Estimates for ideal, clean interfaces

Q: What does ML-estimated r²SCAN+rVV10 give for Cu (001) bonded to Si-terminated 312 MAX-type Ti₃SiC₂ (0001) (remark: this method has passed no lab check, and failed one on pairs that react)?
A: The ideal work of separation (W_sep) is 3.4 J/m^2.

Task: estimate the ML-estimated r²SCAN+rVV10 result for P4/nmm LaCuOSe(100) on R-3m RbTbS2(10-14).
Answer: separation work 1 J/m^2

Q: What does ML-estimated r²SCAN+rVV10 give for a Ta₂AlC (0001) [P6₃/mmc]/VH₂ (110) [Fm3̄m] stack?
A: The separation work is 4.1 J/m^2.

Task: estimate the ML-estimated r²SCAN+rVV10 result for a HfB₂ (0001) [P6/mmm]/LaTe (100) [Fm3̄m] stack.
Answer: separation work 2.4 J/m^2

Task: estimate the ML-estimated r²SCAN+rVV10 result for a Li (110) [Im3̄m]/Rb₂S (110) [Fm3̄m] stack (remark: this method failed a lab check: work of separation).
Answer: separation work 0.5 J/m^2

Q: What does ML-estimated r²SCAN+rVV10 give for a Cs (110) [Im3̄m]/TmTl (110) [Pm3̄m] stack?
A: The separation work is 0.7 J/m^2.

Task: estimate the ML-estimated r²SCAN+rVV10 result for a FePd (001) [P4/mmm]/Ag (100) [Fm3̄m] stack.
Answer: separation work 3 J/m^2

Q: What does ML-estimated r²SCAN+rVV10 give for a ScPt₃ (100) [Pm3̄m]/SrTl (110) [Pm3̄m] stack?
A: The separation work is 2.9 J/m^2.

Q: What does ML-estimated r²SCAN+rVV10 give for a NdPt₂ (100) [Fd3̄m]/SrRuO₃ (010) [Pnma] stack?
A: The separation work is 4.7 J/m^2.

Q: What does ML-estimated r²SCAN+rVV10 give for a Ta₂Te₃ (201̄) [C2/m]/GaN (112̄0) [P6₃mc] stack (remark: this method failed a lab check: work of separation)?
A: The separation work is 0.3 J/m^2.

Task: estimate the ML-estimated r²SCAN+rVV10 result for a Ti₆Ge₅ (010) [Ibam]/LaPt₂ (100) [Fd3̄m] stack.
Answer: separation work 2.8 J/m^2

Q: What does ML-estimated r²SCAN+rVV10 give for a VRh₃ (110) [Pm3̄m]/CuAlS₂ (110) [I4̄2d] stack (remark: this method failed a lab check: work of separation)?
A: The separation work is 2.8 J/m^2.

Task: estimate the ML-estimated r²SCAN+rVV10 result for a Na (110) [Im3̄m]/Lu₂Sn₂O₇ (110) [Fd3̄m] stack (remark: this method failed a lab check: work of separation).
Answer: separation work 1.8 J/m^2

Q: What does ML-estimated r²SCAN+rVV10 give for a K (111) [Im3̄m]/RaF₂ (111) [Fm3̄m] stack (remark: this method failed a lab check: work of separation)?
A: The separation work is 0.3 J/m^2.

Task: estimate the ML-estimated r²SCAN+rVV10 result for an YAg (110) [Pm3̄m]/V₂C (010) [Pbcn] stack.
Answer: separation work 3.4 J/m^2

Task: estimate the ML-estimated r²SCAN+rVV10 result for a Sc₂O₂S (0001) [P6₃/mmc]/NbBO₄ (100) [I4₁/amd] stack.
Answer: separation work 1.2 J/m^2

Task: estimate the ML-estimated r²SCAN+rVV10 result for a Ti₂AlN (0001) [P6₃/mmc]/PdSi (011) [Pnma] stack.
Answer: separation work 3.9 J/m^2

Q: What does ML-estimated r²SCAN+rVV10 give for a Li₃TaO₄ (001) [C2/c]/PrOBr (001) [P4/nmm] stack?
A: The separation work is 0.4 J/m^2.

Q: What does ML-estimated r²SCAN+rVV10 give for an Ir₂P (100) [Fm3̄m]/TaB₂ (0001) [P6/mmm] stack?
A: The separation work is 6.9 J/m^2.

Task: estimate the ML-estimated r²SCAN+rVV10 result for a PaN (111) [Fm3̄m]/Pt₂B (101̄0) [P6₃/mmc] stack.
Answer: separation work 4.6 J/m^2

Task: estimate the ML-estimated r²SCAN+rVV10 result for Fm-3m Ac(111) on P6222 NbSi2(10-11).
Answer: separation work 2.6 J/m^2

Task: estimate the ML-estimated r²SCAN+rVV10 result for a MoO₂ (001) [P4₂/mnm]/GeTe (111) [Fm3̄m] stack (remark: this method failed a lab check: work of separation).
Answer: separation work 1 J/m^2

Task: estimate the ML-estimated r²SCAN+rVV10 result for Pt₃Sn (111) bonded to orthorhombic perovskite-type CaTiO₃ (001) (remark: this method failed a lab check: a work of adhesion's change between two substrates).
Answer: ideal work of separation (W_sep) 0.9 J/m^2

Task: estimate the ML-estimated r²SCAN+rVV10 result for a Ho₂O₂Se (0001) [P3̄m1]/BN (0001) [P6₃/mmc] stack.
Answer: separation work 0.3 J/m^2